Values estimated by a neural network for real and hypothetical materials (not calculations):

orthorhombic SiCo2In [Pmma] by ML-DFT (r2SCAN) => plasma frequency 3.83 eV
Al10In15As20P3N2 [P-1] by ML-r2SCAN+rVV10 => predicted band gap 0.57 eV
MgMo/Al2O3 stack, interfacial oxygen 2 nm⁻² by ML-DFT (r2SCAN) (remark: a learned potential made the glass) => unrelaxed work of separation 2.25 J/m²
In(110) [I4/mmm] contact on KLaO2(10-14) [R-3m] by ML-r2SCAN+rVV10 with HSE06 band edges (remark: this method failed a lab check) => electron barrier 2.18 eV